Neural-network predictions for known or invented materials (not simulated directly):

Formula  Symmetry  Case  Theory  Remark  Result
InP  F-43m  Mg-on-In substitution (Mg_In)  ML-r2SCAN+rVV10 with HSE06 band edges  further charges may be stable  (1+/0) CTL above the VBM 0.01 eV
amorphous iron-cobalt-aluminum-boron (61 at.% Fe, 20 at.% Co, 8 at.% Al and 11 at.% B)  -  -  ML-r2SCAN  a learned potential made the glass  formation energy relative to the pure elements 0.01 eV/atom